Compound	Space group	Case	Functional	Remark	E_vac − E_CBM [eV]
Ca4BiO6(10-11) surface	R3	from the bulk band edges	ML-DFT-r2SCAN	-	2.96
SbO(VO4)	C2/c	(110) surface, from the bulk band edges	ML-DFT-r2SCAN	-	7.68
Co(CO3)F(010) surface	C2/c	from the bulk band edges	ML-r²SCAN+U	-	6.85
CsBaF3(110) surface	Pm-3m	from the bulk band edges	ML-DFT-HSE06	-	0.34
CaCuO2(112) surface	P4/mmm	from the bulk band edges	ML-DFT-r2SCAN	-	4.33
ErTiO3Cl(001) surface	C2/m	from the bulk band edges	ML-DFT-r2SCAN	4f levels left out	4.07
LaCuSeS(001) surface	P2_1/c	from the bulk band edges	ML-DFT-HSE06	-	3.51
C5H6AgN3O3(011) surface	P1	from the bulk band edges	ML-DFT-HSE06	-	2.69
Ca3Ti2H12Br11N5	P21	(001) surface, from the bulk band edges	ML-DFT-r2SCAN	-	4.47
RbY(SeO3)Br2	P-1	(001) surface, from the bulk band edges	ML-DFT-r2SCAN	-	2.02
CdGeAsP	I212121	(001) surface, from the bulk band edges	ML-DFT-HSE06	-	4.36
BaPm2O4	Pnma	(100) surface, from the bulk band edges	ML-DFT-HSE06	4f levels left out	-0.57
Y3TlO6	R-3	(10-10) surface, from the bulk band edges	ML-DFT-r2SCAN	-	2.39
SbB7O12(102) surface	P1	from the bulk band edges	ML-r²SCAN+rVV10	-	2.88
Ba3MgTa2O9 (barium magnesium tantalate)	P2_1	(001)-oriented surface, from the bulk band edges	ML-DFT-r2SCAN	-	0.52
WO(TeO4)	P-1	(100)-oriented surface, from the bulk band edges	ML-r²SCAN+U	-	4.63
NH4AlGeO4(110) surface	I-4	from the bulk band edges	ML-DFT-HSE06	-	2.44
NiSr4O8(100) surface	C2/m	from the bulk band edges	ML-r²SCAN+U	-	3.44
La6NiGe2Se14(10-10) surface	P3	from the bulk band edges	ML-DFT-HSE06	-	3.74
Bi12HfO20	I23	(100) surface, from the bulk band edges	ML-DFT-r2SCAN	-	2.60
Tl2PtI4Br2(201) surface	C2/m	from the bulk band edges	ML-r²SCAN+rVV10	-	5.48
HfGeO4 (hafnium germanate)	P-1	(-111)-oriented surface, from the bulk band edges	ML-DFT-r2SCAN	-	3.33
Bi2Se2O9(010) surface	Pbcn	from the bulk band edges	ML-DFT-r2SCAN	-	4.64
Tl3VS4 (thallium vanadium sulfide)	I-43m	(110)-oriented surface, from the bulk band edges	ML-DFT-HSE06	-	3.44
Ag2SO4 (silver sulfate)	Fddd	(011)-oriented surface, from the bulk band edges	ML-DFT-HSE06	-	3.84
NiHf3S6(10-10) surface	P31m	from the bulk band edges	ML-DFT-r2SCAN	-	4.67
tridymite-type aluminum phosphate(11-20) surface	P6_3mc	from the bulk band edges	ML-DFT-HSE06	-	2.35
Hg2CdSe3(110) surface	Cc	from the bulk band edges	ML-r²SCAN+rVV10	-	5.68
Ca9Ni2SnC3O19	Cc	(010) surface, from the bulk band edges	ML-DFT-HSE06	-	1.08
Ca2ZnGe2OS6(100) surface	P-42_1m	from the bulk band edges	ML-DFT-r2SCAN	-	4.13
Ca2CuMoO6(110) surface	Fm-3m	from the bulk band edges	ML-r²SCAN+U	-	5.07
TlGaS3(112) surface	I4_1/amd	from the bulk band edges	ML-DFT-r2SCAN	-	4.88